- Pm-3n V3Sb(111) on R-3m NaScO2(10-14): ML-r2SCAN+rVV10 with HSE06 band edges (remark: this method failed a lab check) Schottky barrier Φn 1.36 eV
- hexagonal NbSe₂(0001) contact to hexagonal CuScO₂(101̄0): ML-r2SCAN+rVV10 with HSE06 band edges (remark: this method failed a lab check) Schottky barrier Φn 2.84 eV
- orthorhombic Co₂Si(100) contact to hexagonal AlN(0001)A: ML-r2SCAN+rVV10 with HSE06 band edges (remark: this method failed a lab check) Schottky barrier Φn 3.10 eV
- orthorhombic WTe₂(001) contact to orthorhombic CaCl₂(010): ML-r2SCAN+rVV10 with HSE06 band edges (remark: this method failed a lab check) Schottky barrier Φn 3.16 eV
- cubic Nb(110) contact to rhombohedral LiTaO₃(112̄0): ML-r2SCAN+rVV10 with HSE06 band edges (remark: this method failed a lab check) Schottky barrier Φn 0.85 eV
- Pnma Co2Si(001) on Fm-3m PbSe(100), fit 2: ML-r2SCAN+rVV10 with HSE06 band edges (remark: this method failed a lab check) Schottky barrier Φn -0.11 eV
- cubic SrHg(100) contact to rhombohedral YOF(0001): ML-r2SCAN+rVV10 with HSE06 band edges (remark: this method failed a lab check) Schottky barrier Φn 1.27 eV
- tetragonal CuAl₂(110) contact to tetragonal CdZnTe₂(112) [zincblende (110)]: ML-r2SCAN+rVV10 with HSE06 band edges (remark: this method failed a lab check) Schottky barrier Φn 0.69 eV
- Pm-3m CuAu3(111) on R-3c Al2O3(01-12): ML-r2SCAN+rVV10 with HSE06 band edges (remark: this method failed a lab check) Schottky barrier Φn 4.34 eV
- tetragonal MoSi₂(001) contact to hexagonal SrAgP(101̄0): ML-r2SCAN+rVV10 with HSE06 band edges (remark: this method failed a lab check) Schottky barrier Φn 0.97 eV
- orthorhombic Mo₂C(101) contact to triclinic HfZrO₄(001) [baddeleyite (001)]: ML-r2SCAN+rVV10 with HSE06 band edges (remark: this method failed a lab check) Schottky barrier Φn 1.43 eV
- orthorhombic WTe₂(001) contact to monoclinic LaVO₄(010): ML-r2SCAN+rVV10 with HSE06 band edges (remark: this method failed a lab check) Schottky barrier Φn 1.72 eV
- hexagonal Lu(101̄0) contact to orthorhombic Sc₂Te₃(001): ML-r2SCAN+rVV10 with HSE06 band edges (remark: this method failed a lab check) Schottky barrier Φn 0.03 eV
- cubic Ra(100) contact to rhombohedral RbSmSe₂(101̄4): ML-r2SCAN+rVV10 with HSE06 band edges (remark: this method failed a lab check; 4f levels left out) Schottky barrier Φn 0.14 eV
- cubic Au(110) contact to cubic Cu₃NbSe₄(110): ML-r2SCAN+rVV10 with HSE06 band edges (remark: this method failed a lab check) Schottky barrier Φn 1.07 eV
- cubic Ta(110) contact to tetragonal ZnSb₂O₆(100): ML-r2SCAN+rVV10 with HSE06 band edges (remark: this method failed a lab check) Schottky barrier Φn -0.63 eV
- hexagonal TaB₂(101̄1) contact to orthorhombic SrCaSi(001): ML-r2SCAN+rVV10 with HSE06 band edges (remark: this method failed a lab check) Schottky barrier Φn 0.48 eV
- orthorhombic CrB(010) contact to cubic C(100): ML-r2SCAN+rVV10 with HSE06 band edges (remark: this method failed a lab check) Schottky barrier Φn 4.28 eV
- orthorhombic CoGe₂(110) contact to cubic Cu₃NbSe₄(100): ML-r2SCAN+rVV10 with HSE06 band edges (remark: this method failed a lab check) Schottky barrier Φn 0.86 eV
- tetragonal Mo₂B(101) contact to cubic VFeSb(110): ML-r2SCAN+rVV10 with HSE06 band edges (remark: this method failed a lab check) Schottky barrier Φn 0.66 eV
- orthorhombic PdGe(011) contact to hexagonal AlN(112̄0): ML-r2SCAN+rVV10 with HSE06 band edges (remark: this method failed a lab check) Schottky barrier Φn 2.82 eV
- cubic PdCu₃(111) contact to orthorhombic Si₂N₂O(110): ML-r2SCAN+rVV10 with HSE06 band edges (remark: this method failed a lab check) Schottky barrier Φn 4.32 eV
- hexagonal C(0001) contact to orthorhombic AlGaN₂(100) [wurtzite (11-20)], fit 2: ML-r2SCAN+rVV10 with HSE06 band edges (remark: this method failed a lab check) Schottky barrier Φn 2.43 eV
- Pm-3m FeCo(110) on Fm-3m PbTe(110), fit 2: ML-r2SCAN+rVV10 with HSE06 band edges (remark: this method failed a lab check) Schottky barrier Φn -0.38 eV
- tetragonal NbP(001) contact to tetragonal InGaAs₂(112) [zincblende (110)]: ML-r2SCAN+rVV10 with HSE06 band edges (remark: this method failed a lab check) Schottky barrier Φn 0.19 eV
- Pm-3m AuZn(111) on P63/mmc MgMoN2(0001), fit 3: ML-r2SCAN+rVV10 with HSE06 band edges (remark: this method failed a lab check) Schottky barrier Φn 1.51 eV
- cubic TbHg(100) contact to orthorhombic CaMnO₃(100): ML-r2SCAN+rVV10 with HSE06 band edges (remark: this method failed a lab check; 4f levels left out) Schottky barrier Φn -0.24 eV
- cubic Cu(111) contact to monoclinic Y₂SiO₅(101̄): ML-r2SCAN+rVV10 with HSE06 band edges (remark: this method failed a lab check) Schottky barrier Φn 2.50 eV
- cubic Pt(100) contact to orthorhombic BaSiN₂(010): ML-r2SCAN+rVV10 with HSE06 band edges (remark: this method failed a lab check) Schottky barrier Φn 3.70 eV
- cubic ScPt(110) contact to InSe(0001) [P6₃/mmc]: ML-r2SCAN+rVV10 with HSE06 band edges (remark: this method failed a lab check) Schottky barrier Φn 0.23 eV
- trigonal HfTe₂(0001) contact to tetragonal SnO₂(100): ML-r2SCAN+rVV10 with HSE06 band edges (remark: this method failed a lab check) Schottky barrier Φn -0.24 eV
- hexagonal C(0001) contact to rhombohedral TeO₃(123̄2): ML-r2SCAN+rVV10 with HSE06 band edges (remark: this method failed a lab check) Schottky barrier Φn 0.03 eV